{"formula": "amorphous Ni19Si9N32H40 (mass density 2.261 g cm⁻³)", "xc": "ML-r2SCAN", "remark": "a learned potential made the glass", "static dielectric constant ε0": 9}
{"formula": "amorphous 51.5SiO2·45.4ZrO2·3.1Ta2O5", "xc": "ML-r2SCAN", "remark": "a learned potential made the glass", "static dielectric constant ε0": 10}
{"formula": "amorphous Hf45Ti28Al27 oxide", "xc": "ML-r2SCAN", "remark": "a learned potential made the glass", "static dielectric constant ε0": 18}
{"formula": "amorphous Ge50As32Sb18", "xc": "ML-r2SCAN", "remark": "a learned potential made the glass", "static dielectric constant ε0": 26}
{"formula": "amorphous Ge31Pb20Se49", "xc": "ML-r2SCAN", "remark": "a learned potential made the glass", "static dielectric constant ε0": 23}
{"formula": "amorphous 62Ga2O3·21B2O3·17Ta2O5", "xc": "ML-r2SCAN", "remark": "a learned potential made the glass", "static dielectric constant ε0": 10}
{"formula": "amorphous Ge23Si56As21", "xc": "ML-r2SCAN", "remark": "a learned potential made the glass", "static dielectric constant ε0": 16}
{"formula": "amorphous Zn49In40Ga11 oxide", "xc": "ML-r2SCAN", "remark": "a learned potential made the glass", "static dielectric constant ε0": 14}
{"formula": "amorphous 42.5Sc2O3·24.2Al2O3·33.3HfO2", "xc": "ML-r2SCAN", "remark": "a learned potential made the glass", "static dielectric constant ε0": 17}
{"formula": "amorphous 34.2Ta2O5·43ZrO2·22.8TiO2", "xc": "ML-r2SCAN", "remark": "a learned potential made the glass", "static dielectric constant ε0": 21}
{"formula": "amorphous 62.1SiO2·24.1Al2O3·13.8P2O5", "xc": "ML-r2SCAN", "remark": "a learned potential made the glass", "static dielectric constant ε0": 4.6}
{"formula": "amorphous Hf0.65Sc0.35O1.282N0.362", "xc": "ML-r2SCAN", "remark": "a learned potential made the glass", "static dielectric constant ε0": 22}
{"formula": "amorphous Si79B21 oxynitride with 30% N", "xc": "ML-r2SCAN", "remark": "a learned potential made the glass", "static dielectric constant ε0": 4.7}
{"formula": "amorphous Si0.93La0.07O1.174N0.527", "xc": "ML-r2SCAN", "remark": "a learned potential made the glass", "static dielectric constant ε0": 6.6}
{"formula": "amorphous 43.7Al2O3·51.9GeO2·4.4La2O3", "xc": "ML-r2SCAN", "remark": "a learned potential made the glass", "static dielectric constant ε0": 10}
{"formula": "amorphous 86.9SiO2·4.7Al2O3·8.4ZnO", "xc": "ML-r2SCAN", "remark": "a learned potential made the glass", "static dielectric constant ε0": 4.4}
{"formula": "amorphous P0.94B0.06O1.271N0.779", "xc": "ML-r2SCAN", "remark": "a learned potential made the glass", "static dielectric constant ε0": 5.8}
{"formula": "amorphous La31Ca30Zr24Hf15 oxynitride with 46% N", "xc": "ML-r2SCAN", "remark": "a learned potential made the glass", "static dielectric constant ε0": 22}
{"formula": "amorphous 52.7Al2O3·36.6SiO2·10.7CaO", "xc": "ML-r2SCAN", "remark": "a learned potential made the glass", "static dielectric constant ε0": 8}
{"formula": "amorphous Al0.44Si0.35Y0.13B0.08O1.324N0.234", "xc": "ML-r2SCAN", "remark": "a learned potential made the glass", "static dielectric constant ε0": 8}
{"formula": "amorphous 60HfO2·32SiO2·8ZrO2", "xc": "ML-r2SCAN", "remark": "a learned potential made the glass", "static dielectric constant ε0": 13}
{"formula": "amorphous C72Nb25H3 at 2.712 g/cm³", "xc": "ML-r2SCAN", "remark": "a learned potential made the glass", "static dielectric constant ε0": 16}
{"formula": "amorphous In69Ga18Sr13 oxide", "xc": "ML-r2SCAN", "remark": "a learned potential made the glass", "static dielectric constant ε0": 15}
{"formula": "amorphous 48.8ZrO2·14.4Nb2O5·26.2SiO2·10.6Al2O3", "xc": "ML-r2SCAN", "remark": "a learned potential made the glass", "static dielectric constant ε0": 15}